A fitted model's guesses for known or invented materials (not calculations):

In2Te4Ti (space group I-4, #82), for T = 300 K
functional: ML-r²SCAN+rVV10
κL (isotopically pure): 1.79 W m⁻¹ K⁻¹

Sc2RhPtAl4 (space group Amm2)
functional: ML-r2SCAN
bulk modulus B: 119 GPa

Ti3SiC2 on CdSe (000-1)
functional: ML-r2SCAN
areal energy density of the interface: -1.81 J/m2

Ir on BeTe (001)
functional: ML-r2SCAN
areal energy density of the interface: 1.32 J/m2

SrSm2Se4 (space group I-42d), Sr and Se on each other's sites, charge: 0
functional: ML-r²SCAN+rVV10
antisite pair formation energy (nearby sites): 7.42 eV

Mg5Pd7 (100) surface (space group C2/m, #12)
functional: ML-r2SCAN
vacuum work function: 4.05 eV

tetragonal ZnSiAs2 (100)/monoclinic HfTe3 (001) stack
functional: ML-r²SCAN+rVV10
remark: this method failed a lab check
work of separation W_sep: 0.28 J/m2

C11H11NO5Zn (10-1) surface (space group P21, #4), from the bulk band edges
functional: ML-HSE06
valence band maximum below the vacuum level: 6.94 eV

cubic Fe (110)/fluorite CaF2 (110)
functional: ML-r²SCAN+rVV10 with HSE06 band edges
remark: this method failed a lab check
n-type barrier height: 3.15 eV

CuH2O8S2 (space group P21/c, #14)
functional: ML-HSE06
estimated band gap: 4.21 eV

GaMgSc4Zr2 (space group I4/mmm, #139)
functional: ML-r2SCAN
estimated band gap: 0.00 eV

CGaNZr3 (space group P-3m1, #164)
functional: ML-r2SCAN
estimated band gap: 0.00 eV

interface between Rh (001) and fluorite-type SrF2 (110)
functional: ML-r²SCAN+rVV10 with HSE06 band edges
n-type barrier height: 4.15 eV

junction between InxGa1−xAs (x = 0.4375) and In0.25Al0.125Ga0.625As0.875P0.125, pseudomorphic on AlAs(001)
functional: ML-HSE06+SOC
remark: this method failed a lab check
valence band offset of the first layer with respect to the second layer: 0.20 eV

Be6Ga2Mg4S2Se11 (010) surface (space group Pmn21, #31)
functional: ML-r²SCAN+rVV10
valence band maximum below the vacuum level: 6.26 eV

As3Ga4Rh (211) surface (space group P-43m, #215)
functional: ML-RPBE
RPBE adsorption energy of OH: -0.29 eV